Surrogate-model predictions

the CuPd (110)/LaInO₃ (001) (orthorhombic perovskite type) interface was studied in estimated r²SCAN+rVV10 (remark: this method failed a lab check: a work of adhesion's change between two substrates), where its work of separation equals 1.6 J/m².
Within estimated r²SCAN+rVV10, P21/m HfTe3(001) on Cmcm Hf3AlN(021) is found to have a work of separation of 1.8 J/m².
Within estimated r²SCAN+rVV10, Na (100) on a Nb₂Se (001) substrate is found to have a work of separation of 0.6 J/m².
Within estimated r²SCAN+rVV10, I4/mcm Zr2Si(101) on I4/mmm Th2N2Te(101) (remark: this method failed a lab check: work of separation) is found to have a work of separation of 1.4 J/m².
Ca (111) on a CuGaSe₂ (110) substrate was studied in estimated r²SCAN+rVV10 (remark: this method failed a lab check: work of separation), where its work of separation equals 1.8 J/m².
the Al (001)/Pd-terminated PdCoO₂ (0001) (delafossite type) interface was studied in estimated r²SCAN+rVV10 (remark: this method has passed no lab check, and failed one on pairs that react), where its work of separation equals 5.4 J/m².
CaZn₂P₂ (0001) on a MgAl₂C₂ (0001) substrate was studied in estimated r²SCAN+rVV10, where its work of separation equals 1 J/m².
Within estimated r²SCAN+rVV10, AgScSe₂ (101̄0) on a K₂O (111) substrate is found to have a work of separation of 0.4 J/m².